Estimates, from a fitted model

Columns: ML-estimated formation enthalpy [eV/atom]; ML-estimated atomic volume [Å³]
rubidium sodium plutonium chloride (Rb2NaPuCl6), -2.3 31.0
plutonium dihydride, -0.61 12.56
uranium neptunium oxide (U0.38Np0.62O2), -3.7 13.49
GaVUGeO8, -2.6 13.23
actinium iodide, -1.9 40.7
U2LuNd12ClO25, -3.7 15.90
UNi2O, -1.3 13.19
uranium titanium oxide (U0.35Ti2.65O6), -3.3 11.11
Am2Te3, -1.5 31.5
U3Ba3H2O13, -3.1 15.50
NpClO5, -1.6 16.62
uranium manganese selenide (UMnSe4) [No. 60], -1.1 24.0
U-V-Co-Sn compound UV3Co2Sn3, -0.22 17.16
Ca3Lu2UO9, -3.6 13.93
Nb-U compound Nb13U, 0.00 18.56
K4NpO5 [I4/m], -2.4 17.81
UAu3, -0.37 19.54
potassium thorium fluoride (K2ThF6) [No. 136], -3.9 16.12
neptunium oxide (Np2O3), -3.4 14.80
Pu-Cu compound PuCu2 [No. 191], -0.13 17.76
radium chloride, -2.9 32.0
Pu-Co compound PuCo4, -0.15 13.70
U4Al3, -0.21 21.5
yttrium thorium iron oxide (Y2.98Th0.02Fe5O12), -2.6 11.86
uranium zinc selenide (UZnSe4), -1.0 24.6
ThSn8Si4, -0.13 25.3
MgTh2Ge2O9, -3.1 13.59
PuP2O7, -2.8 14.35
Gd-Th-Al compound Gd5Th2Al3, -0.34 27.7